Calculated results with some random noise added

Crystal, System, Functional, Remark, Result
bixbyite Y2O3, first-neighbour pair formed by interstitial H and a vacant Y site, approximate HSE06, the host may rearrange around v_Y–H_i(+1), binding energy (positive if they attract) (v_Y(0) + H_i(+1) → v_Y–H_i(+1)) 1.48 eV
diamond (C), Ge on C's site next to S on C's site, approximate HSE06, -, binding energy (positive if they attract) (Fermi level at the conduction band's bottom) -0.07 eV